Approximate values: calculated results with some random noise added.

Using approximate r²SCAN, we find that the valence band offset (Ge relative to Si0.25Ge0.75) for the interface of Ge on Si0.25Ge0.75(001) (remark: the alloy is an ordered stand-in) is about 0.33 eV.
Method: approximate r²SCAN; property: relative energy when substituting for Ge in the bulk-like region of Ge (main interface site = 0); structure: selenium replacing germanium or silicon at the interface of Si0.5Ge0.5 grown on (001)-oriented germanium (1.55×10¹⁴ per cm²) (remark: the alloy is an ordered stand-in); value: about 0.2 eV.
For the AlAs1−xSbx (x = 0.3125)/InxGa1−xAs (x = 0.375) interface, strained to InP (001), we find the approximate HSE06 with spin–orbit coupling valence band offset (first layer relative to the second layer) to be -0.18 eV.
The predicted valence band offset (first layer relative to the second layer) for the InP/In0.8125Ga0.1875As0.9375P0.0625 interface, strained to InP (001), using approximate HSE06 with spin–orbit coupling, is about -0.42 eV.
The migration energy barrier along the [0 0 1] direction for Au migration by the interstitial mechanism in Si3N4 (P63/m, β-phase, charge +1), according to approximate HSE, is about 0.6 eV.
For reference, the approximate r2SCAN with HSE06 band edges EF − Ev at the interface for the interface between VNi3 and ZnSe (001) (remark: this method failed its lab check) is about 0.79 eV.
Q: What is the approximate HSE double donor level (2+/+) below Ec for Al replacing In complexed with Mo replacing In in c-diindium trioxide? A: 0.18 eV.
With the approximate PBE0 functional, the binding energy Eb (positive = bound) for H_i[-] + H_i[+] → (H_i-H_i)[0] for interstitial H complexed with interstitial H in wurtzite aluminium nitride (P63mc, #186) works out to 1.56 eV.
Applied to Sb(0001) on GeO2(110) (rutile structure), approximate r2SCAN+rVV10 with HSE06 band edges gives the Ec − EF at the interface as -0.22 eV.
The entry for C on a lattice site complexed with interstitial O in alpha-germanium records the approximate HSE binding energy Eb (positive = bound) for neutral defects as about 0.8 eV.
The migration energy barrier along the [0 1 0] direction obtained with approximate HSE for Al interstitial migration in orthorhombic yttrium(III) fluoride (+3 charge state) is 2.32 eV.
System: Al on Ga's site next to N on O's site in β-Ga2O3 (C2/m); functional: approximate HSE; binding energy Eb (positive = bound) for neutral defects: 0.3 eV.
The binding energy Eb (positive = bound) for neutral defects for Li replacing Mg complexed with N replacing O in MgO (magnesium monoxide) (Fm-3m, #225), according to approximate HSE, is about 1.32 eV.
The approximate HSE06 with spin–orbit coupling value of the change in n-type Schottky barrier height for In for Si in plane 2 (site 2, with 1 Hf and 4 Si as neighbours) at a contact of amorphous Hf0.50Si0.50 on Si, sample 3 is about 0.48 eV.
